Machine-learning estimates, not calculations

ML-estimated r²SCAN+rVV10 predicts that AuZn(110)/SiC(100) (F-43m) (remark: this method failed a lab check: work of separation) has a work of separation of 3.63 J m⁻².
ML-estimated r²SCAN+rVV10 gives TaP(103)/RbO(011) (remark: this method failed a lab check: work of separation) a work of separation of 0.53 J m⁻².